Machine-learning estimates, not calculations

polar orthorhombic HfO2 in Pca2_1, (Si_Hf + Sc_Hf) complex | ML-HSE06 | E_b ((Sc_Hf-Si_Hf)^{+} formed from Sc_Hf^{0} + Si_Hf^{+}, isolated defects minus complex): 0.37 eV
molybdenite (MoS2) in P6_3/mmc, (B_Mo + As_S) complex | estimated HSE06 | E_b (Fermi level at the valence band maximum, isolated defects minus complex): 1.38 eV
Ir in Fm-3m, He migration by the interstitial mechanism, fcc | estimated r2SCAN | migration barrier: 0.44 eV
3C-SiC, migration of the Mg interstitial, +2 charge state | estimated r2SCAN | migration barrier: 2.55 eV
zinc-blende SiGe, (N_Si + Cu_Ge) complex, ordered alloy structure | estimated HSE06 | E_b ((Cu_Ge-N_Si)^{-} formed from Cu_Ge^{-} + N_Si^{0}, isolated defects minus complex): 1.43 eV
C-type Sc2O3, (Mn_i + Nb_Sc) complex | estimated HSE06 | E_b ((Nb_Sc-Mn_i)^{4+} formed from Nb_Sc^{2+} + Mn_i^{2+}, isolated defects minus complex): -0.85 eV
hexagonal GaN, (Cl_N + C_N) complex | ML-estimated HSE06 | E_b ((C_N-Cl_N)^{+} formed from C_N^{-} + Cl_N^{2+}, isolated defects minus complex): 1 eV
α-quartz SiO2, (Cu_i + N_O) complex | estimated HSE06 (remark: shallow levels aren't counted) | transition level (0/2−) below E_c: 0.8 eV
β-Si3N4, (Te_N + Nb_Si) complex | estimated HSE06 | E_b ((Nb_Si-Te_N)^{2+} formed from Nb_Si^{+} + Te_N^{+}, isolated defects minus complex): -0.14 eV
α-Al2O3 in R-3c, As on Al's site next to C on Al's site | ML-HSE06 | E_b (Fermi level in the middle of the gap, isolated defects minus complex): 1.54 eV
β-Ga2O3, Ga-vacancy-assisted migration of Ga-site Mo, -3 charge state | surrogate r2SCAN | migration barrier: 2.47 eV
h-BN in P6_3/mmc, (Co_i + C_B) complex | ML-estimated HSE06 | E_b ((C_B-Co_i)^{+} formed from C_B^{0} + Co_i^{+}, isolated defects minus complex): 0.6 eV